ZrPd2Zn3 intermetallic (space group P6/mmm, #191); ML-DFT (r2SCAN); rigidity modulus 59 GPa
barium copper phosphide (BaCu8P4) (space group C2/m, #12); ML-DFT (r2SCAN); rigidity modulus 37.4 GPa
Ca4LaPd2 (space group P21/m); ML-DFT (r2SCAN); rigidity modulus 11.9 GPa
ruthenium antimonide (RuSb3) (space group Cmcm, #63); ML-DFT (r2SCAN); rigidity modulus 54 GPa
Mg4TeS3 (space group Pmn2_1, #31); ML-r2SCAN+rVV10; rigidity modulus 17.8 GPa
Ir2CuAg3 intermetallic (space group C2, #5); ML-DFT (r2SCAN); rigidity modulus 58 GPa
Na3GaNb2O6 (space group R-3m); ML-DFT (r2SCAN); rigidity modulus 94 GPa
CaLaNiFeSe6 (space group Pc); ML-DFT (r2SCAN); rigidity modulus 25.2 GPa
gadolinium ruthenium phosphide (GdRu2P2) (space group I4/mmm, #139); ML-DFT (r2SCAN); rigidity modulus 99 GPa
rubidium palladium tungsten sulfide (Rb2PdWS4) (space group Fddd, #70); ML-r2SCAN+rVV10; rigidity modulus 9.8 GPa
neodymium cobalt hydride (NdCoH) (space group P4/nmm, #129); ML-r2SCAN+rVV10; rigidity modulus 32.3 GPa
In3Mg2YBa2Se6S4 (space group Imm2, #44); ML-r2SCAN+rVV10; rigidity modulus 24.1 GPa